Rough figures, taken from calculations and perturbed at random

## monoclinic ZrO2 (P21/c), Cl on O's site next to Nb on Zr's site
approximate HSE06 hybrid DFT results
transition level ε(0/1+) measured from the VBM: 3.93 eV

## β-gallia (C2/m, no. 12), Cl–Zr complex (Cl_{O}–Zr_{Ga})
approximate HSE06 hybrid DFT results
remark: the host may rearrange around Cl_O–Zr_Ga(0); at or just beyond a band edge in HSE06
transition level ε(0/2+) measured from the VBM: 4.5 eV

## polar orthorhombic hafnium dioxide (Pca2₁, no. 29), substitutional Ti impurity at the Hf site
approximate HSE06 hybrid DFT results
remark: the host may rearrange around Ti_Hf(+2)
transition level ε(1+/2+) measured from the VBM: 0.94 eV

## alpha-Al2O3 (R-3c), C on O's site next to La on Al's site
approximate HSE06 hybrid DFT results
transition level ε(1−/0) measured from the VBM: 4.74 eV

## 3C-carborundum (F4̄3m, no. 216), substitutional vanadium impurity at the Si site
approximate HSE06 hybrid DFT results
transition level ε(1−/0) measured from the VBM: 2.11 eV

## monoclinic ordered Hf₀.₅Zr₀.₅O₂ (Pc, no. 7), Mg–vacancy complex (Mg_{Hf}–V_{O}), alloy with ordered site occupancy
approximate HSE06 hybrid DFT results
transition level ε(4−/2−) measured from the VBM: 5.99 eV

## aluminium nitride, Ga–Y complex (Ga_{Al}–Y_{Al})
approximate HSE06 hybrid DFT results
remark: at or just beyond a band edge in HSE06
transition level ε(1−/0) measured from the VBM: 6.1 eV

## monoclinic indium gallium zinc oxide (P2/m, no. 10), Al–N complex (Al_{Zn}–N_{O}), alloy with ordered site occupancy
approximate HSE06 hybrid DFT results
remark: Al_Zn–N_O(+5) has rearranged away from the named sites; Al_Zn–N_O(+5) may not be converged; the host may rearrange around Al_Zn–N_O(+5)
transition level ε(1+/5+) measured from the VBM: 0.84 eV

## hexagonal boron nitride, C–Si complex (C_{B}–Si_{B})
approximate HSE06 hybrid DFT results
transition level ε(1+/2+) measured from the VBM: 2.84 eV

## anatase titania (I4₁/amd, no. 141), F–N complex (F_{O}–N_{O})
approximate HSE06 hybrid DFT results
remark: F_O–N_O(+8) may not be converged; F_O–N_O(+6) has rearranged away from the named sites; F_O–N_O(+6) may not be converged
transition level ε(6+/8+) measured from the VBM: 0.76 eV

## zinc(II) oxide, N–vacancy complex (N_{O}–V_{Zn})
approximate HSE06 hybrid DFT results
remark: N_O–v_Zn(+3) can rearrange into a lower defect; N_O–v_Zn can rearrange into a lower defect
transition level ε(1+/3+) measured from the VBM: 1.07 eV

## wurtzite GaN (P63mc), vacancy of Ga next to interstitial F
approximate HSE06 hybrid DFT results
remark: v_Ga–F_i can rearrange into a lower defect
transition level ε(2−/1−) measured from the VBM: 2.19 eV

## rhombohedral perovskite lanthanum aluminum oxide, N–Sr complex (N_{O}–Sr_{La})
approximate HSE06 hybrid DFT results
transition level ε(2+/3+) measured from the VBM: 0.6 eV

## indium(III) phosphide, O–O complex (O_{P}–O_{P})
approximate HSE06 hybrid DFT results
transition level ε(0/2+) measured from the VBM: 0.55 eV

## elemental silicon, Sn–N complex (Sn_{Si}–Nᵢ)
approximate HSE06 hybrid DFT results
transition level ε(1−/0) measured from the VBM: 0.96 eV